| formula | symmetry | system | theory | remark | trap level Et − Ev (+/0) [eV] |
|---|---|---|---|---|---|
| rhombohedral Mg₂BN₂Br | R-3m, rhombohedral | Se-on-Br substitution | ML-r2SCAN with HSE06 band edges | further charges may be stable | 0.6 |
| Y2CrO6 | Pc | O vacancy | ML-DD-RSH-CAM | further charges may be stable | 3.8 |
| RbI3 | Pnma | interstitial H | ML-r2SCAN+rVV10 with HSE06 band edges | further charges may be stable | 1.1 |
| monoclinic tungsten trioxide (WO₃) | P2₁/c, monoclinic | Gd-on-W substitution | ML-HSE06 hybrid DFT | further charges may be stable; 4f levels left out | 1.0 |
| orthorhombic dicalcium silicate (Ca₂SiO₄) | Pnma, orthorhombic | Si interstitial | ML-r2SCAN with HSE06 band edges | further charges may be stable | 4.6 |
| monoclinic NbSeCl₃ | P2/c, monoclinic | Te-on-Cl substitution | ML-r2SCAN+rVV10 with HSE06 band edges | further charges may be stable | 0.4 |
| SrMn2AsP | I4mm | P vacancy | ML-r2SCAN with HSE06 band edges | further charges may be stable | 1.0 |
| monoclinic ZnCaGe₂O₆ | C2/c, monoclinic | Al-on-Zn substitution | ML-HSE06 hybrid DFT | further charges may be stable | 4.5 |
| monoclinic Sn₃Zn₃Na₆Se₄Te₈ | Cm, monoclinic | Be-on-Zn substitution | ML-DD-RSH-CAM | further charges may be stable | 0.1 |
| Cu2GaAlTe4 | I-4 | Co on Cu's site | ML-HSE06 hybrid DFT | further charges may be stable | 0.5 |
| monoclinic La₃SbS₃ | C2/m, monoclinic | antisite S on the Sb sublattice | ML-DD-RSH-CAM | further charges may be stable | 0.7 |
| AgBO2 | Pna21 | F on O's site | ML-r2SCAN with HSE06 band edges | further charges may be stable | 2.7 |
| orthorhombic ordered CdSe₀.₇₅S₀.₂₅ | Pmn2₁, orthorhombic | Cl-on-Se substitution | ML-HSE06 hybrid DFT | further charges may be stable | 1.7 |
| monoclinic CaBa₅Te₆ | C2/m, monoclinic | Ca interstitial | ML-HSE06 hybrid DFT | further charges may be stable | 2.3 |
| rhombohedral ordered Hf₀.₇₅Zr₀.₂₅S₂ | R-3m, rhombohedral | H interstitial defect | ML-r2SCAN+rVV10 with HSE06 band edges | further charges may be stable | 1.7 |
| orthorhombic lanthanum disulfide | - | H interstitial defect | ML-r2SCAN with HSE06 band edges | further charges may be stable | 1.3 |
| hexagonal boron nitride (BN) | P6₃/mmc, hexagonal | Ga-on-B substitution | ML-HSE06 hybrid DFT | further charges may be stable | 0.4 |
| orthorhombic HfYKS₄ | Pmma, orthorhombic | Zn-on-Y substitution | ML-HSE06 hybrid DFT | further charges may be stable | 0.5 |
| TiNBr | Pmmn | Br vacancy | ML-HSE06 hybrid DFT | further charges may be stable | 1.2 |
| tetragonal tricadmium silicate (Cd₃SiO₅) | P4/nmm, tetragonal | As-on-Si substitution | ML-HSE06 hybrid DFT | further charges may be stable | 2.6 |
| orthorhombic PdCd₂Na₂H₆ | Imm2, orthorhombic | H vacancy defect | ML-HSE06 hybrid DFT | further charges may be stable | 1.2 |
| TiNb3O6 | R-3 | F on O's site | ML-r2SCAN with HSE06 band edges | further charges may be stable | 1.1 |
| Sr3W2O9 | C2/c | Cl on O's site | ML-r2SCAN with HSE06 band edges | further charges may be stable | 3.6 |
| cubic IrAsS | P2₁3, cubic | N-on-S substitution | ML-r2SCAN with HSE06 band edges | further charges may be stable | 0.4 |